CdMgGe2P4 in I-4, #82 / ML-r2SCAN (remark: without LO-TO splitting) / highest phonon wavenumber at q = 0 (without LO–TO splitting): 395 cm^-1